Surrogate-model predictions

crystal	theory	remark	work of separation per unit area [J/m^2]
tetragonal ZnF₂(101)/spinel Co₃O₄(111) interface	surrogate r2SCAN+rVV10	-	1.12
Pnma IrSi(010) on P63mc InN(11-20)	surrogate r2SCAN+rVV10	this method failed a lab check: work of separation	3.74
Im-3m Ta(110) on Fm-3m Cs2SnCl6(100)	surrogate r2SCAN+rVV10	this method failed a lab check: work of separation	0.52
cubic SrHg(110)/hexagonal Ho(0001) interface	surrogate r2SCAN+rVV10	-	1.74
R-3m KTbS2(0001) on P-3m1 La2O3(01-11)	surrogate r2SCAN+rVV10	-	0.34
cubic YPt₃(110)/orthorhombic CuSbS₂(001) interface	surrogate r2SCAN+rVV10	this method failed a lab check: work of separation	2.2
tetragonal Pd₄S(100)/perovskite GdScO₃(110) interface	surrogate r2SCAN+rVV10	this method failed a lab check: work of separation	1.73
C15 HfMo₂(111)/tetragonal TiGa₃(101) interface	surrogate r2SCAN+rVV10	-	4.34